Estimates for ideal, clean interfaces

* hexagonal MgB<sub>2</sub>(10-10)/monoclinic CoGe(001) junction: ML-estimated r2SCAN+rVV10 work of separation (WoS) 4.12 J/m^2
* I41/amd ThCl4(001) on Fm-3m SrO(100): ML-estimated r2SCAN+rVV10 work of separation (WoS) 0.77 J/m^2
* orthorhombic LaLuO<sub>3</sub>(001)/cubic Ag<sub>3</sub>PO<sub>4</sub>(110) junction: ML-estimated r2SCAN+rVV10 work of separation (WoS) 1.52 J/m^2
* cubic V<sub>3</sub>Ge(110)/hexagonal HfB<sub>2</sub>(0001) junction: ML-estimated r2SCAN+rVV10 work of separation (WoS) 6.38 J/m^2